Estimates, from a fitted model

# ML-estimated ionization energy [electronvolts]; ML-estimated Young's modulus [GPa]; ML-estimated Debye characteristic temperature [K]
NaAgI2: 6.44 17.4 120
KCd₀.₅Zn₀.₅Au₃C₆N₆: 7.22 23.6 170
CH₆NSnO₃: 6.51 24.9 280
Sc₂Sn₂S₇: 6.46 61 280
CuCON: 6.33 19.6 210
RuS₁.₇₇₃Se₀.₁₉₇: 5.47 296 520
Cu1.9Li0.1SnS3: 5.51 66 280